Estimates for ideal, clean interfaces

the cubic SrHg (110)/orthorhombic PtSi (101) interface was studied in ML-estimated r2SCAN+rVV10, where its work of separation equals 2.2 J/m².